Estimated by a model fitted to DFT

We ran ML-r²SCAN+rVV10 on orthorhombic RbO(011) with an orthorhombic BaAg2(011) overlayer (remark: this method failed a lab check: work of separation) and found that its interface separation energy is 0.5 J/m^2.
When β-BeO2H2(011) with a cubic Fe(100) overlayer is calculated with ML-r²SCAN+rVV10 (remark: this method failed a lab check: work of separation), the interface separation energy is 0.4 J/m^2.
When cubic Rb2Se(111) with a cubic CeO2(110) overlayer is calculated with ML-r²SCAN+rVV10, the interface separation energy is 0.5 J/m^2.
We ran ML-r²SCAN+rVV10 on trigonal BaMg2As2(0001) with a β-Ta2N(0001) overlayer (remark: this method failed a lab check: work of separation) and found that its interface separation energy is 2.1 J/m^2.
When hexagonal Hf(10-11) with a rhombohedral Ni3Se2(11-20) overlayer is calculated with ML-r²SCAN+rVV10, the interface separation energy is 4.4 J/m^2.
When rock-salt NbN(100) with a B35 CoSn(20-21) overlayer is calculated with ML-r²SCAN+rVV10, the interface separation energy is 2 J/m^2.
When hexagonal Be(10-10) with a tetragonal TaRu(110) overlayer is calculated with ML-r²SCAN+rVV10, the interface separation energy is 4.5 J/m^2.
We ran ML-r²SCAN+rVV10 on cubic CuCl(100) with a monoclinic YTaO4(001) overlayer and found that its interface separation energy is 0.9 J/m^2.
When hexagonal Ho(0001) with a cubic HoTe(100) overlayer is calculated with ML-r²SCAN+rVV10, the interface separation energy is 1.4 J/m^2.
When I41md TaP(001) on Pnma PtSi(100) is calculated with ML-r²SCAN+rVV10, the interface separation energy is 4.1 J/m^2.
When P-6m2 LiPd(0001) on R-3m KSmS2(10-14) is calculated with ML-r²SCAN+rVV10 (remark: this method failed a lab check: work of separation), the interface separation energy is 1.2 J/m^2.
When Fm-3m Rh2P(110) on P42/mnm MgF2(110) is calculated with ML-r²SCAN+rVV10 (remark: this method failed a lab check: work of separation), the interface separation energy is 0.4 J/m^2.
When hexagonal NbAu2(10-11) with a tetragonal PdHg(101) overlayer is calculated with ML-r²SCAN+rVV10, the interface separation energy is 2.6 J/m^2.
We ran ML-r²SCAN+rVV10 on Fm-3m Au(100) on Pnma Li3PO4(101) (remark: this method failed a lab check: work of separation) and found that its interface separation energy is 0.5 J/m^2.
We ran ML-r²SCAN+rVV10 on hexagonal Ti2InN(0001) with an orthorhombic Fe3C(010) overlayer and found that its interface separation energy is 4.7 J/m^2.
When Pnnm CuSe2(010) on I-4 Ni3P(100) is calculated with ML-r²SCAN+rVV10, the interface separation energy is 1.8 J/m^2.
When orthorhombic CuSbS2(100) with a chalcopyrite AgAlTe2(110) overlayer is calculated with ML-r²SCAN+rVV10, the interface separation energy is 0.4 J/m^2.
When Pd(001)/calcite-type CaCO3(10−14) is calculated with ML-r²SCAN+rVV10 (remark: this method failed a lab check: a work of adhesion's change between two substrates), the work of interfacial separation per unit area is 0.8 J/m^2.
When orthorhombic AlGaN2(100) [wurtzite (11-20)] with a HfO2(011) [Pbca] overlayer is calculated with ML-r²SCAN+rVV10, the interface separation energy is 2.1 J/m^2.
When NaCl-type KI(110) with a cubic Mo3Si(110) overlayer is calculated with ML-r²SCAN+rVV10 (remark: this method failed a lab check: work of separation), the interface separation energy is 1 J/m^2.
We ran ML-r²SCAN+rVV10 on Pnma PdGe(011) on I4/mmm Hf3Te2(001) and found that its interface separation energy is 0.6 J/m^2.
When Pm-3m CoAl(111) on Im-3m W(110) is calculated with ML-r²SCAN+rVV10, the interface separation energy is 5.1 J/m^2.
When Pm-3m ThRh3(111) on P6/mmm SrAg5(0001) is calculated with ML-r²SCAN+rVV10, the interface separation energy is 2.6 J/m^2.
We ran ML-r²SCAN+rVV10 on rhombohedral InF3(0001) with a trigonal Li2ZrF6(10-10) overlayer and found that its interface separation energy is 0.4 J/m^2.